Surrogate-model predictions

At the ML-estimated HSE06 level, Ba at a site normally held by Zr adjacent to Ta on the Zr sublattice in monoclinic ZrO2 (remark: shallow levels aren't counted) shows a location of ε(+2/+1) above the valence band edge of 0.54 eV.

At the estimated HSE06 level, a nearest-neighbor pair of molybdenum in place of one beryllium atom and iodine on the oxygen site in wurtzite BeO (remark: shallow levels aren't counted) shows a distance of the -2/-3 level below the conduction band of 0.37 eV.

According to estimated HSE06, Al on Ca's site next to Hf on Ca's site in fluorite CaF2 has a binding energy evaluated at mid-gap of -0.25 eV.

At the ML-estimated HSE06 level, the F_i-O_i pair in fluorite CeO2 (remark: shallow levels aren't counted) shows a +1/-1 level relative to the VBM of 1.32 eV.

At the ML-estimated HSE06 level, Ti occupying one Hf site adjacent to a single Na atom replacing Hf in monoclinic HfO2 (remark: shallow levels aren't counted) shows a CBM-referenced depth of ε(+1/0) of 5.07 eV.

At the ML-predicted HSE06 level, the P_Si-Cr_i complex in diamond cubic Si (Fd-3m) (remark: shallow levels aren't counted) shows a ε(+2/+1) referenced to the valence band edge of 0.57 eV.

According to surrogate r2SCAN, In_int^+1 in CdTe (zinc-blende) has an energy barrier for diffusion (excluding formation) of 0.87 eV.

According to ML-HSE06, the Fe interstitial in the first coordination shell of Cu at an interstitial site in bixbyite In2O3 (Ia-3) (remark: shallow levels aren't counted) has a transition level above valence band (+3/+2) of 1.53 eV.

At the ML-predicted HSE06 level, the first-neighbour pair formed by an extra N atom between lattice sites and Sn occupying one Ga site in β-Ga2O3 shows a pair binding energy at total charge +2 of -0.51 eV.

At the ML-estimated r2SCAN level, indium hopping via vacancies in GeO2 (P42/mnm) (rutile, on Ge's site, paired with a vacancy of Ge, charge -5) shows a hopping barrier for long-range diffusion of 2.54 eV.

At the estimated HSE06 level, the Sn_Ge-Cu_i pair in SiGe, ordered as zinc blende (the real alloy is random) shows a complex binding energy for total charge +1 of 0.11 eV.

According to ML-predicted HSE06, the Mn_C-V_C pair in cubic diamond (C) has a complex binding energy for total charge 0 of 9.03 eV.